A fitted model's guesses for materials that may not exist.

1. β-Al0.75Ga1.25O3/β-AlIn0.5Ga0.5O3 on β-AlGaO3(010): an ML model of a dielectric-dependent hybrid + SOC (remark: this method failed a lab check) VBO (first layer − the second layer) -0.01 eV
2. KTaO3/KTa0.25Sb0.75O3 on K0.5Ag0.5TaO3(001): an ML model of a dielectric-dependent hybrid + SOC (remark: this method failed a lab check) VBO (first layer − the second layer) 0.27 eV
3. junction between Na0.5Ag0.5TaO3 and SrHfO3 (substrate: KNbO3(001)): an ML model of a dielectric-dependent hybrid + SOC (remark: this method failed a lab check) VBO (first layer − the second layer) 0.83 eV
4. junction between Ba0.5Pb0.5ZrO3 and PbHf0.25Ti0.75O3 (substrate: CaSn0.25Ti0.75O3(001)): an ML model of a dielectric-dependent hybrid + SOC (remark: this method failed a lab check) VBO (first layer − the second layer) -0.34 eV